Machine-learning estimates for real and hypothetical materials (not calculations).

formula, theory, d_min (film–substrate) [Å]
"film of tetragonal FePt(001) on cubic GaAs(111)B, lattice match 2", ML-r2SCAN+rVV10, 2.42